tetragonal CrNi5V (P4/mmm) was studied in ML-DFT-r2SCAN, where its interband contribution to ε_2 at 5 eV equals 6.41.